Machine-learning estimates, not calculations

garnet Al₅O₁₂Y₃, Cᵢ migration, 4+ charge state by surrogate DFT-r2SCAN → migration barrier 1.56 eV